CuS2 on Si(110), with segregated Hf
functional: ML-r2SCAN with HSE06 band edges
remark: this method failed a lab check
hole Schottky barrier: 0.87 eV

Li2Na(NH2)3 (P42/m)
functional: ML-r²SCAN
phonon free energy at 200 K: 171.9 meV atom⁻¹

film of tetragonal TlAlF4(001) on tetragonal AlInAs2(001) [zincblende (100)]
functional: ML-r2SCAN+rVV10
potential step due to the interface dipole: -0.85 eV

Ag2MnTe3 (C2/m)
functional: ML-r²SCAN
Young's modulus: 32.8 GPa

AlCaF6In (P312)
functional: ML-r²SCAN
estimated smallest direct gap including spin–orbit coupling (SOC): 4.57 eV

La2NiS (Cmcm)
functional: ML-r2SCAN+rVV10
sound velocity v_T (shear mode): 2.02 km/s

GdBiFe2O6 (Pmn21)
functional: ML-HSE06
estimated minimum direct band gap: 3.30 eV

Ag7Cu2 (I4/mmm)
functional: ML-r²SCAN
633 nm reflectance: 93.0 %